# Predictions of a model fitted to DFT for materials that may not exist

ML-HSE06 hybrid DFT run on Ca₄Bi₂O in I4/mmm, tetragonal, N at the O position (N_O) (remark: further charges may be stable) finished: (0/-) thermodynamic transition level above the valence band edge = 0.00 eV
ML-HSE06 hybrid DFT run on Cs₃GaP₂ in P1̄, triclinic finished: predicted Eg = 1.47 eV
ML-r2SCAN+U run on Hg2Sc2O5 in Cmcm finished: predicted Eg = 1.87 eV
ML-r2SCAN meta-GGA run on Fe₆Ni₉MoPt₁₈W₂ in Cmmm, orthorhombic finished: Drude plasma energy ħΩ_p = 3.19 eV
ML-r2SCAN meta-GGA run on face-centered cubic platinum, dilute Se impurity finished: impurity solution energy relative to its pure element = 1.38 eV
ML-r2SCAN meta-GGA run on Sr2Nb2O7 in P-1, at 300 K finished: monoisotopic lattice thermal conductivity = 1.88 W/(m K)
ML-r2SCAN+rVV10 with HSE06 band edges run on Pb2SiSe4 in P21/c, Si on Se's site, in the growth that favours it most (remark: further charges may be stable) finished: defect formation energy at mid-gap = 2.26 eV
ML-HSE06 with spin–orbit coupling run on interface of Al₀.₂₅Ga₀.₇₅As₀.₆₂₅Sb₀.₃₇₅ with InAlAs (In content 62.5%), strained to InP (001) (remark: this method failed a lab check) finished: CBO (second layer − the first layer) = -0.26 eV
ML-r2SCAN meta-GGA run on yttrium arsenate in P2₁/c, monoclinic finished: ion-clamped dielectric constant (r²SCAN) = 3.51
ML-r2SCAN+rVV10 run on (112̄2) Cr₃Al₂Ge surface in P6₃/mmc, hexagonal finished: specific surface energy = 1.66 J m-2
ML-r2SCAN meta-GGA run on (100) Li₃SbSeO₃ surface in Cmc2₁, orthorhombic finished: specific surface energy = 0.39 J m-2
ML-r2SCAN+rVV10 with HSE06 band edges run on monolayer WSSe (S side down) on Al(110) (remark: this method failed a lab check) finished: n-type Schottky barrier height = 0.31 eV